Estimates for ideal, clean interfaces

Q: What does surrogate r²SCAN+rVV10 give for hexagonal Os(10-10) on cubic Au(111)?
A: The ideal work of separation is 3.2 J/m2.

Q: What does surrogate r²SCAN+rVV10 give for Fm-3m Al(111) on Fm-3m PaN(100)?
A: The ideal work of separation is 2 J/m2.

Q: What does surrogate r²SCAN+rVV10 give for cubic V(100) on tetragonal AlInP2(100) [zincblende (110)] (remark: this method failed a lab check: work of separation)?
A: The ideal work of separation is 3.2 J/m2.

Q: What does surrogate r²SCAN+rVV10 give for P63/mmc Pt2B(0001) on I-42m NiSi3P4(100) (remark: this method failed a lab check: work of separation)?
A: The ideal work of separation is 2.6 J/m2.

Task: estimate the surrogate r²SCAN+rVV10 result for R-3m KErS2(10-14) on I4/mmm Ba2SnO4(001).
Answer: ideal work of separation 1 J/m2

Task: estimate the surrogate r²SCAN+rVV10 result for cubic Ge(111) on trigonal MgI2(0001).
Answer: ideal work of separation 0.4 J/m2

Q: What does surrogate r²SCAN+rVV10 give for tetragonal CaGeN2(001) on tetragonal Si3Ge(110) [diamond structure (100)]?
A: The ideal work of separation is 2.6 J/m2.

Task: estimate the surrogate r²SCAN+rVV10 result for tetragonal Hf2Si(211) on cubic Co(110).
Answer: ideal work of separation 3.9 J/m2